# Values estimated by a neural network for materials that may not exist (not calculations)

Y$_{7}$MnSc$_{4}$N$_{12}$ [P2/c, #13] was studied in ML-r²SCAN, where its electronic permittivity by r2SCAN equals 9.6.
Within ML-HSE06, Sc$_{2}$V$_{3}$IrO$_{13}$ [Immm, #71] is found to have an electronic permittivity of 4.94.
LiCeMo$_{6}$Se$_{6}$S$_{2}$ [P1, #1] was studied in ML-r²SCAN, where its electronic permittivity by r2SCAN equals 12.9.
Hg$_{2}$SiTe$_{4}$ [I$\bar{4}$2m, #121] was studied in ML-HSE06, where its electronic permittivity equals 9.6.
K$_{3}$Sc(BO$_{3}$)$_{2}$ [Pnnm, #58] was studied in ML-r2SCAN0, where its electronic permittivity equals 2.59.
HfSi$_{2}$O$_{6}$ [C2/c, #15] was studied in ML-r²SCAN, where its electronic permittivity equals 2.92.
Cd4S7 [R3] was studied in ML-HSE06, where its electronic permittivity equals 6.00.
Within ML-r2SCAN+U and HSE06, Cu2PbCl6 [C2/m] is found to have an electronic permittivity of 3.95.
Within ML-r²SCAN, TlPbF$_{3}$ [R3c, #161] is found to have an electronic permittivity of 3.46.
lanthanum niobate (LaNbO$_{4}$) [Cmc2$_{1}$, #36] was studied in ML-HSE06, where its electronic permittivity equals 4.62.
LuHfO$_{3}$F [R$\bar{3}$m, #166] was studied in ML-r²SCAN, where its electronic permittivity by r2SCAN equals 3.94.
Within ML-HSE06, Gd2Ti2O5S2 [I4/mmm] is found to have an electronic permittivity of 5.68.
KLa5Hf5O18 [R3] was studied in ML-PBEsol, where its electronic permittivity equals 4.83.
Ca$_{2}$InF$_{7}$ [Pnma, #62] was studied in ML-HSE06, where its electronic permittivity equals 2.19.
Rb8Sb2S [P21] was studied in ML-r2SCAN and r2SCAN+rVV10, where its electronic permittivity equals 5.35.
Ca3ZnTe4 [P4/mmm] was studied in ML-r²SCAN, where its electronic permittivity by r2SCAN equals 7.37.